Approximate values from a learned model for materials that may not exist

When Ga vacancy in Ra5Ga2As6 (Pbam) (in the growth that favours it most) is calculated with ML-r2SCAN with HSE06 band edges (remark: further charges may be stable), the ΔHf (EF = E_VBM + Eg/2) is 1.17 eV.
When Hf2Ga2AlSb (hafnium gallium aluminum antimonide) (#122) is calculated with ML-r2SCAN (remark: without LO-TO splitting), the top zone-centre optical mode is 306 cm⁻¹.
When the (110) face of ZnGeSe3 (#20) is calculated with ML-r2SCAN+rVV10, the IP is 5.92 eV.
We ran ML-r2SCAN on Li2CaMgCl6 (lithium calcium magnesium chloride) (#146) and found that its formation energy is -2.30 eV atom⁻¹.
We ran ML-r2SCAN+rVV10 on non-crystalline Te0.37Ca0.29In0.22As0.12 (remark: a learned potential made the glass) and found that its tensile modulus is 34.2 GPa.
We ran ML-r2SCAN+U on the neutral O vacancy (V_O) in GdSc2Cr2Fe7O20 (#25) (μ_O at the O-rich limit) and found that its formation enthalpy is 1.33 eV.
We ran ML-r2SCAN on the (111) face of Ca4Sn5Ge2 (calcium tin germanide) (#10) and found that its surface energy is 0.55 J/m2.
When a film of tetragonal FePt(100) on rhombohedral NaScO2(10-14), lattice match 2 is calculated with ML-r2SCAN+rVV10 (remark: this method failed a lab check), the work of separation per unit area is 1.31 J/m2.